## tetragonal ZnMnIn$_4$Se$_8$ (space group P$\bar{4}$, tetragonal)
ML-r2SCAN+rVV10 shifted to the HSE06 gap results
refractive index perpendicular to the c axis at 589 nm: 2.85

## trigonal Fr$_3$GaBi$_2$O$_6$ (space group P$\bar{3}$m1, trigonal)
ML-r2SCAN+rVV10 shifted to the HSE06 gap results
refractive index perpendicular to the c axis at 589 nm: 2.13

## rhombohedral Sr$_3$FeScO$_6$ (space group R$\bar{3}$c, rhombohedral)
ML-r2SCAN+U shifted to the HSE06 gap results
refractive index perpendicular to the c axis at 589 nm: 1.96

## tetragonal Er$_2$ThS$_6$ (space group P4$_2$/nmc, tetragonal)
ML-r2SCAN+rVV10 shifted to the HSE06 gap results
refractive index perpendicular to the c axis at 589 nm: 3.17

## rhombohedral CaCdSbI (space group R$\bar{3}$m, rhombohedral)
ML-r2SCAN+rVV10 shifted to the HSE06 gap results
refractive index perpendicular to the c axis at 589 nm: 3.27

## rhombohedral YCoO$_2$ (space group R$\bar{3}$m, rhombohedral)
ML-r2SCAN shifted to the HSE06 gap results
refractive index perpendicular to the c axis at 589 nm: 2.80

## trigonal Na$_4$AgBr$_5$ (space group P3m1, trigonal)
ML-r2SCAN shifted to the HSE06 gap results
refractive index perpendicular to the c axis at 589 nm: 1.73

## tetragonal Ba$_2$SrSn$_2$O$_7$ (space group I4/mmm, tetragonal)
ML-r2SCAN shifted to the HSE06 gap results
refractive index perpendicular to the c axis at 589 nm: 1.94